Machine-learning estimates, not calculations

| Crystal | Symmetry | Case | Theory | Remark | Result |
|---|---|---|---|---|---|
| theta-Al2O3 | - | nearest-neighbour configuration of Mg occupying one Al site and substitutional Mg on the Al site | ML-HSE06 | shallow levels aren't counted | energy of the 0/-1 transition below the conduction band bottom 5.83 eV |
| germanium | - | complex of the Zn-on-Ge substitution and one Fe atom in an interstitial position at nearest-neighbour separation | estimated HSE06 | shallow levels aren't counted | energy of the 0/-1 transition below the conduction band bottom 0.54 eV |
| beta-Ga2O3 | - | 1NN complex of a single Sb atom replacing Ga with a single Ga interstitial | ML-predicted HSE06 | shallow levels aren't counted | CBM-referenced depth of ε(+3/+1) 0.65 eV |
| fluorite CeO2 | - | C on O's site next to Si on Ce's site | surrogate HSE06 | shallow levels aren't counted | transition level below conduction band (-1/-2) 0.55 eV |
| litharge-type SnO | - | F_i interstitial beside substitutional Zr on the Sn sublattice | estimated HSE06 | shallow levels aren't counted | transition level below conduction band (0/-1) 0.42 eV |
| wurtzite GaN | P63mc | Al on Ga's site next to interstitial vanadium (V, which isn't a vacancy) | surrogate DFT-HSE06 | shallow levels aren't counted | donor level (+1/0) below E<sub>c</sub> 0.29 eV |
| zinc-blende InP | F-43m | As on In's site next to interstitial vanadium (V, which isn't a vacancy) | estimated HSE06 hybrid DFT | shallow levels aren't counted | E_CBM - E(1+/0) 0.09 eV |
| 4H-SiC | P63mc | interstitial H in the first coordination shell of interstitial Na | ML-estimated HSE06 | shallow levels aren't counted | ε(+2/0) measured down from the conduction band edge 1.86 eV |
| zinc-blende ZnSe | - | vacant Zn site directly beside one O atom in an interstitial position | estimated HSE06 | shallow levels aren't counted | distance of the +1/0 level below the conduction band 2.25 eV |
| monoclinic HfO2 | - | zirconium at a hafnium site next to an iron interstitial | ML-predicted HSE06 | shallow levels aren't counted | transition level below conduction band (+2/+1) 3.34 eV |
| HfZrO4 | Pc | first-neighbour pair formed by the H_i defect and Mg at a site normally held by Hf, an ordered alloy | ML-HSE06 | shallow levels aren't counted | transition level below conduction band (+2/+1) 5.07 eV |
| quartz-type GeO2 | - | Zn-on-Ge substitution and a single N interstitial on neighbouring sites | ML-estimated HSE06 | shallow levels aren't counted | depth of the 0/-1 level below the CBM 2.7 eV |